Predictions of a model fitted to DFT for real and hypothetical materials

| compound | space group | theory | formation energy from the elements [eV atom⁻¹] |
|---|---|---|---|
| ordered Ga₀.₁₂₅Al₀.₈₇₅Sb | C2, No. 5 | ML-r²SCAN+rVV10 | -0.23 |
| Zr₂Sc₆Be₂Te₉ | Aem2, No. 39 | ML-rev-vdW-DF2 | -1.01 |
| ordered Hf₀.₂₅Zr₀.₇₅ScZnN₃ | P1, No. 1 | ML-r2SCAN | -1.47 |
| MgMn2(PO4)2(OH)2 | P-1 | ML-r²SCAN+U | -2.29 |
| Hf₄In₂BN | P3̄m1, No. 164 | ML-r2SCAN | -0.85 |
| Y₆C₂O₃N | R3m, No. 160 | ML-r2SCAN | -2.20 |
| Ti₄GeSb₂ | I4/mcm, No. 140 | ML-r2SCAN | -0.63 |
| Ca₃Sc₂Co₃B₁₀Ir₂ | Pnma, No. 62 | ML-r2SCAN | -0.58 |
| YPt₂As₂ | P4/nmm, No. 129 | ML-r2SCAN | -0.87 |
| K₃Nb₂OsW₂O₁₅ | P4̄2m, No. 111 | ML-r2SCAN | -2.34 |
| Y2IrGe2 | P4/mbm | ML-r2SCAN | -0.95 |
| Ba₃PaAg₅Te₃O₁₇ | C2/m, No. 12 | ML-r2SCAN | -1.69 |
| V₄AlPN₂ | P6̄m2, No. 187 | ML-r2SCAN | -0.99 |
| CoNi14Cu | Cc | ML-r2SCAN | 0.04 |
| SrNiAs | I41md | ML-r2SCAN | -0.85 |
| Y₂MoO₃(ZrO₃)₃ | P1̄, No. 2 | ML-r²SCAN+rVV10 | -3.47 |